None of the values below was calculated or measured; each is a machine-learned estimate of what the named method would yield. Some random noise has been added.

Our estimated r2SCAN+rVV10 estimate of the relaxed separation energy per unit area for the interface between Mo(110) and FeSi-type CoSi(110) containing an amount of chlorine equivalent to 2/3 ML (remark: this method has passed no lab check, and failed one on pairs that react) is 0.4 J/m².
Estimated r²SCAN puts the relaxed separation work for the Pb(111)-on-CrB-type NbB(010) interface carrying fluorine at a dose of 7.2e14 cm^-2 (remark: not checked against measurements) at 0.6 J/m².
Question: For the CoAl(110)/V-terminated aluminium diboride-type VB2(0001) stack with carbon at a coverage of 0.12 ML between the layers (remark: not checked against measurements), what is the work of separation (relaxed separated slabs minus the joined interface, per unit area, with the impurity on its preferred side) in estimated r²SCAN? Answer: 4.5 J/m².
For the relaxed work of separation (cost per unit area of detaching the film, with the impurity on the more favourable face) of a film of In(101) on δ-MoN-type MoN(0001) with a sheet density of 7.0e14 carbon atoms per cm² at the interface (remark: not checked against measurements), estimated r²SCAN yields about 1.04 J/m².
Modelling Ag(001) bonded to In2O3(0001) (corundum type) with an amount of hydrogen equivalent to 0.40 ML in between (remark: not checked against measurements) with estimated r²SCAN, one finds that the relaxed work of separation (impurity left on the energetically preferred surface) is 0.00 J/m².
The estimated r2SCAN+rVV10 relaxed work of separation for a film of Cu(001) on ZrO2-terminated cubic perovskite-type BaZrO3(001) with chlorine impurities at 5.7e14 cm⁻² at the interface (remark: this method failed a lab check: a work of adhesion's change between two substrates) is 0.5 J/m².
We consider Ag(001)/Ta-terminated TaN(0001) (ε-TaN type) with nitrogen at a coverage of 0.20 ML between film and substrate (remark: this method has passed no lab check, and failed one on pairs that react), for which the estimated r2SCAN+rVV10 relaxed work of separation (cost per unit area of detaching the film, with the impurity on the more favourable face) is about 2.6 J/m².
This section concerns N-terminated TaN(11-21) (ε-TaN type) covered first with 13.6 atoms/nm² of fluorine and then with W(110) (remark: not checked against measurements), whose relaxed film-substrate work of separation in estimated r²SCAN is 0.01 J/m².
Estimated r2SCAN+rVV10 | an interface holding 13.5 atoms/nm² of sulfur between Sb(0001) and TaN(10-11) (ε-TaN type) (remark: this method has passed no lab check, and failed one on pairs that react) | relaxed separation work | 0.66 J/m²
The estimated r2SCAN+rVV10 functional places the work of separation for a film of K(110) on rock salt-type TiN(110) with 2.6 carbon atoms per square nanometre at the interface (remark: this method has passed no lab check, and failed one on pairs that react) at 1.3 J/m².
Turning to Pt(111) in contact with fluorite-type CeO2(111) across an interface containing sulfur at a dose of 7.9e14 cm^-2 (remark: this method failed a lab check: a work of adhesion's change between two substrates), the estimated r2SCAN+rVV10 work of separation after relaxation amounts to about 0.66 J/m².
Going by estimated r2SCAN+rVV10, the interfacial work of separation (both surfaces relaxed, impurity retained by the one that binds it more strongly) for Cu3Au(111) in contact with Co-terminated FeSi-type CoSi(111) across an interface containing nitrogen impurities at 1.3e15 cm⁻² (remark: this method has passed no lab check, and failed one on pairs that react) should be 1.5 J/m².
